Na$_{28}$YSc$_3$O$_{24}$ in P-1
functional: ML-r2SCANh
estimated band gap: 3.03 eV

Mn4Ni7Zn in P4mm
functional: ML-DFT-r2SCAN
estimated band gap: 0.00 eV

Zr$_3$TlV$_2$Ag$_2$S$_5$ in Pmc2$_1$
functional: ML-optB86b-vdW
estimated band gap: 0.00 eV

Ca$_4$O$_3$Cl$_2$ in R-3m
functional: ML-r2SCAN+rVV10
estimated band gap: 4.54 eV